# Approximate values from a learned model for materials that may not exist (not simulated directly)

Within ML-r2SCAN+U+rVV10, VCl2·2H2O [C2/m] is found to have a hole mass of 23.7 m_e.
Sc2Pt2SbAs [Pm] was studied in ML-r2SCAN meta-GGA, where its hole mass equals 0.294 m_e.
Within ML-r2SCAN+rVV10, KRb3La4Cu4Te12 [P21/c] is found to have a hole mass of 0.89 m_e.
Within ML-r2SCAN+U, KRb2Fe3Mo6O24 [P2/m] is found to have a hole mass of 13.3 m_e.
Ba2Bi2O5 [Pbam] was studied in ML-r2SCAN+U, where its hole mass equals 1.05 m_e.
Within ML-r2SCAN meta-GGA, Sr2ZnSeO6 [R-3] is found to have a hole mass of 1.65 m_e.
Within ML-r2SCAN meta-GGA, C7H5FN2S [P21/c] is found to have a hole mass of 6.9 m_e.
RbLi6BiO6 [R-3m] was studied in ML-r2SCAN meta-GGA, where its hole mass equals 2.43 m_e.
Within ML-r2SCAN+rVV10, Ba3CaLaInTe6 [Cm] is found to have a hole mass of 0.77 m_e.
Within ML-r2SCAN meta-GGA, Sr2BaNiO6 [P21/c] is found to have a hole mass of 6.5 m_e.
Within ML-r2SCAN+rVV10, LaMgAlSe4 [Imma] is found to have a hole mass of 1.03 m_e.
Within ML-r2SCAN meta-GGA, CaLaGa3OSe6 [P-1] is found to have a hole mass of 1.25 m_e.
IrAs2 [Pnnm] was studied in ML-r2SCAN meta-GGA, where its hole mass equals 0.50 m_e.
Within ML-r2SCAN meta-GGA, SrCaSn2O6 [Pmn21] is found to have a hole mass of 3.4 m_e.
Ni2RbF5 [P21] was studied in ML-r2SCAN meta-GGA, where its hole mass equals 22.7 m_e.
Within ML-r2SCAN+rVV10, CsYZnS3 [P4212] is found to have a hole mass of 1.23 m_e.
Within ML-r2SCAN+rVV10, CsK2TaPo4 [I-42m] is found to have a hole mass of 0.78 m_e.
Within ML-r2SCAN meta-GGA, Ag2Ta4O11 [R-3c] is found to have a hole mass of 4.4 m_e.
Within ML-r2SCAN+rVV10, BaGa2GeSe6 [C2/c] is found to have a hole mass of 1.05 m_e.
Within ML-r2SCAN+U, Bi2FeNb3O12 [Pc] is found to have a hole mass of 4.9 m_e.
AlSn2AsN4O16 [P21] was studied in ML-r2SCAN meta-GGA, where its hole mass equals 14.2 m_e.
Within ML-r2SCAN meta-GGA, Fr2Ba2Ge2O7 [P-3m1] is found to have a hole mass of 5.6 m_e.
Mg4VS5 [I4/m] was studied in ML-r2SCAN+rVV10, where its hole mass equals 6.5 m_e.
Within ML-r2SCAN meta-GGA, Gd20Lu6Sc3In3O48 [R3] is found to have a hole mass of 7.1 m_e.